Estimates, from a fitted model

Columns: ML-estimated forbidden gap [eV]; ML-estimated highest zone-centre phonon frequency [THz]; ML-estimated total thermal conductivity [W/(m K)]; ML-estimated melting point [K]; ML-estimated volume modulus [GPa]
Tl2.95Tb0.05TaS4 = 2.22, 12.2, 0.42, 921, 21.1
Cu0.25Ag0.75InSe2 = 1.14, 6.67, 1.0, 1136, 47.6
Ge0.1Si0.9O2 = 7.74, 35.6, 4.1, 1374, 45.1
Fddd Li0.05Cs2Ag0.95VS4 = 1.77, 15.0, 0.71, 1037, 18.4
Rb2AlAg11Te8 = 0.87, 7.69, 0.21, 1040, 36.1
Cs0.9Li0.1I = 5.79, 3.22, 0.62, 829, 12.6
CsPbBr2.69Cl0.31 = 2.39, 4.21, 0.26, 800, 15.7
MgScCu0.2Na0.8S3 = 2.49, 11.4, 2.0, 1474, 63
CsGaO2 = 4.92, 22.0, 3.1, 1634, 69
Pnma SbBrO = 3.03, 16.8, 1.5, 657, 24.6
RbZn2GaBr2O3 = 5.12, 23.4, 2.0, 1177, 30.4
K2ZnIBr3 = 4.70, 6.81, 0.57, 716, 12.4
P-1 V2TeO6 = 1.46, 26.5, 1.9, 1329, 80
BaSrSb2O7 = 3.90, 24.1, 1.9, 1775, 130
CoInS = 0.48, 10.5, 4.9, 1203, 92
Ag5S2Cl (#14) = 1.41, 8.67, 0.32, 938, 51
Gd2ZnSnO6 = 4.63, 19.7, 3.0, 2076, 162
Zr9Ti4TeSe25 = 0.27, 8.35, 2.1, 1457, 38.3
Bi0.9Dy0.1VO4 = 2.66, 27.6, 1.6, 1249, 80
AuAlF4 = 3.77, 20.9, 2.1, 862, 71
Tl1.9Sn0.1Hg3Se4 = 1.54, 6.65, 0.31, 773, 25.1
Rb2TlFeHg3I11 = 2.07, 5.90, 0.29, 611, 13.2
Cs2CdPtCl6 = 2.50, 9.95, 0.62, 832, 23.6
La0.96Nd0.04BiS3 = 0.97, 9.06, 0.63, 1439, 59
ordered Sr0.5Ca0.5Se = 3.85, 5.93, 5.6, 2152, 48.9
YNb0.03V0.97Se4 = 0.82, 10.1, 1.7, 1295, 47.5
PrNd3S6 = 2.25, 9.77, 1.4, 1912, 77
Ge0.5Sn0.5S = 1.37, 9.42, 1.1, 919, 39.6
Ca0.95Sr0.05S = 4.48, 8.03, 10, 2578, 63
CdS0.72Se0.28 = 2.17, 8.65, 6.0, 1578, 59
K2Co2S3O12 = 3.99, 36.7, 2.5, 1037, 41.0
Gd2Bi4W4SO24 = 3.44, 31.5, 1.2, 1312, 82